{"formula": "Na₇Al₃Cd₆S₁₈", "sg": "No. 229", "xc": "ML-DFT (r2SCAN)", "binding energy of the hole polaron [meV]": 97}
{"formula": "HgCl₂O₃F₂", "sg": "No. 157", "xc": "ML-DFT (r2SCAN)", "binding energy of the hole polaron [meV]": 243}
{"formula": "PrGaOS₂", "sg": "No. 57", "xc": "ML-DFT (r2SCAN)", "binding energy of the hole polaron [meV]": 89}
{"formula": "Mg16HfSn15P32", "sg": "I-4", "xc": "ML-r²SCAN+rVV10 and r²SCAN", "binding energy of the hole polaron [meV]": 20.7}
{"formula": "HgAlSbTe", "sg": "No. 160", "xc": "ML-r²SCAN+rVV10 and r²SCAN", "binding energy of the hole polaron [meV]": 5.8}
{"formula": "SrMg₂P₂", "sg": "No. 164", "xc": "ML-r²SCAN+rVV10 and r²SCAN", "binding energy of the hole polaron [meV]": 41}
{"formula": "ordered Mg₀.₅Hg₀.₅Te", "sg": "No. 157", "xc": "ML-r²SCAN+rVV10 and r²SCAN", "binding energy of the hole polaron [meV]": 17.8}
{"formula": "Dy₄Tl₄S₇O", "sg": "No. 1", "xc": "ML-r²SCAN+rVV10 and r²SCAN", "binding energy of the hole polaron [meV]": 49}
{"formula": "BaCa2O3", "sg": "Immm", "xc": "ML-DFT (r2SCAN)", "binding energy of the hole polaron [meV]": 237}
{"formula": "SrLi3MgNbN4", "sg": "Cmc21", "xc": "ML-DFT (r2SCAN)", "binding energy of the hole polaron [meV]": 181}
{"formula": "La₂Zr₂O₅Se₂", "sg": "No. 139", "xc": "ML-DFT (r2SCAN)", "binding energy of the hole polaron [meV]": 120}
{"formula": "ordered LiTe₀.₅S₁.₅", "sg": "No. 14", "xc": "ML-DFT (r2SCAN)", "binding energy of the hole polaron [meV]": 44}
{"formula": "K₂AgSb₂", "sg": "No. 63", "xc": "ML-r²SCAN+rVV10 and r²SCAN", "binding energy of the hole polaron [meV]": 14.5}
{"formula": "NaBaAlTeO₆", "sg": "No. 129", "xc": "ML-DFT (r2SCAN)", "binding energy of the hole polaron [meV]": 289}
{"formula": "Ba₄Nb₂Ga₄Si₂O₁₉", "sg": "No. 3", "xc": "ML-DFT (r2SCAN)", "binding energy of the hole polaron [meV]": 410}
{"formula": "Sr₉CoSn₃Te₄Rh", "sg": "No. 10", "xc": "ML-DFT (r2SCAN)", "binding energy of the hole polaron [meV]": 25.0}
{"formula": "ordered La₃Sc₀.₇₅Ga₀.₂₅N₄", "sg": "No. 31", "xc": "ML-DFT (r2SCAN)", "binding energy of the hole polaron [meV]": 120}
{"formula": "PrGaO₃", "sg": "No. 62", "xc": "ML-DFT (r2SCAN)", "binding energy of the hole polaron [meV]": 288}
{"formula": "CaHBr", "sg": "P4/nmm", "xc": "ML-r²SCAN+rVV10 and r²SCAN", "binding energy of the hole polaron [meV]": 146}
{"formula": "TlSbP₂S₆", "sg": "No. 4", "xc": "ML-DFT (r2SCAN)", "binding energy of the hole polaron [meV]": 60}
{"formula": "Mg₂NbN₃", "sg": "No. 36", "xc": "ML-DFT (r2SCAN)", "binding energy of the hole polaron [meV]": 170}
{"formula": "In2Ag2Te3S", "sg": "C2/m", "xc": "ML-DFT (r2SCAN)", "binding energy of the hole polaron [meV]": 12.2}
{"formula": "Cl₃Si₂P₄", "sg": "No. 15", "xc": "ML-r²SCAN+rVV10 and r²SCAN", "binding energy of the hole polaron [meV]": 32}
{"formula": "Al₃PoB₆N₃O₂₄", "sg": "No. 12", "xc": "ML-DFT (r2SCAN)", "binding energy of the hole polaron [meV]": 407}